Estimates for ideal, clean interfaces

* zircon-type HfSiO4 (110)/zircon-type ZrSiO4 (110) interface: ML-predicted r²SCAN+rVV10 work per unit area to separate the interface into two free surfaces 1.69 J/m^2
* Au (111) on top of S-terminated Ti2SC (0001) (211 MAX type): ML-predicted r²SCAN+rVV10 (remark: this method has passed no lab check, and failed one on pairs that react) reversible work per unit area to separate the interface into two free surfaces 0.97 J/m^2
* face-centered cubic Au (111)/cubic YSe (100) interface: ML-predicted r²SCAN+rVV10 work per unit area to separate the interface into two free surfaces 2.01 J/m^2
* ζ-Fe2N-type W2C (101)/rhombohedral KSmS2 (0001) interface: ML-predicted r²SCAN+rVV10 (remark: this method failed a lab check: work of separation) work per unit area to separate the interface into two free surfaces 0.92 J/m^2
* fcc Cu (111)/tetragonal AlGaAs2 (100) [zincblende (110)] interface: ML-predicted r²SCAN+rVV10 (remark: this method failed a lab check: work of separation) work per unit area to separate the interface into two free surfaces 1.74 J/m^2
* tetragonal MgSiAs2 (110)/tetragonal CdSiAs2 (110) interface: ML-predicted r²SCAN+rVV10 work per unit area to separate the interface into two free surfaces 1.49 J/m^2
* cubic FeNi3 (100)/chalcopyrite MgGeP2 (001) interface: ML-predicted r²SCAN+rVV10 (remark: this method failed a lab check: work of separation) work per unit area to separate the interface into two free surfaces 3.3 J/m^2
* NiAs-type RhTe (10-10)/tetragonal AgGaS2 (101) interface: ML-predicted r²SCAN+rVV10 (remark: this method failed a lab check: work of separation) work per unit area to separate the interface into two free surfaces 0.49 J/m^2
* hexagonal Y5Ge3 (10-10)/tetragonal CuAl2 (110) interface: ML-predicted r²SCAN+rVV10 work per unit area to separate the interface into two free surfaces 2.4 J/m^2
* CsCl-type YAg (111)/hexagonal HfB2 (10-11) interface: ML-predicted r²SCAN+rVV10 work per unit area to separate the interface into two free surfaces 2.78 J/m^2
* MoSi2-type OsAl2 (110)/hexagonal SrCuAs (10-10) interface: ML-predicted r²SCAN+rVV10 work per unit area to separate the interface into two free surfaces 1.88 J/m^2
* hexagonal NbN (10-10)/cubic RbH (110) interface: ML-predicted r²SCAN+rVV10 (remark: this method failed a lab check: work of separation) work per unit area to separate the interface into two free surfaces 0.61 J/m^2